compound	symmetry	case	functional	remark	result
CuAl2PN4	Pmn2_1, orthorhombic	-	ML-HSE06	-	ε∞ 4.59
Fd-3m LuIr2(100)/C2/c Al2Ge2O7(110) interface	-	-	ML-r2SCAN+rVV10 with HSE06 band edges	this method failed a lab check	n-type Schottky barrier 1.15 eV
Pm-3m CsPbF3(100) on Pnma PtSi(101)	-	-	ML-r2SCAN+rVV10	this method failed a lab check	work of separation 0.81 J/m^2
TaNb14Fe	P4_2/mnm, tetragonal	-	ML-r²SCAN	-	formation energy 0.04 eV/atom
Bi(0001) on Pd-ended PdCoO2(0001) (delafossite structure)	-	-	ML-r2SCAN+rVV10	this method failed a lab check	work of separation 2.54 J/m^2
SiO2/HfO2 (amorphous, oxide dipole layer with Na/La = 75/25)	-	-	ML-r²SCAN	a learned potential made the glass; this method failed a lab check; the HfO2 is largely crystalline	threshold voltage shift ΔVth -1.415 V
KBaTl4Bi4Au6(103)	P4/mmm, tetragonal	-	an ML model of the study of adsorption in HSE06 (starting from r2SCAN+rVV10's structures)	-	energy of oxygen adsorption with the Heyd–Scuseria–Ernzerhof (HSE06) functional 0.90 eV
lithium tetrachloroaluminate	Pna2_1, orthorhombic	at 300 K	ML-r2SCAN+rVV10	-	κL (isotopically pure) 0.67 W m-1 K-1
Pd4SnSi(100)	Pnma, orthorhombic	-	ML-r2SCAN+rVV10	-	work function Φ 4.57 eV
LaGaTe3	Pmn21	-	ML-r2SCAN+rVV10	-	effective mass of electrons 0.43 m_0
palladium sulfate(10-1)	C2/c, monoclinic	from the bulk band edges	ML-HSE06	-	ionisation energy 8.31 eV
Ta6FeIr(111)	Pm-3, cubic	-	ML-r²SCAN	-	work function Φ 3.88 eV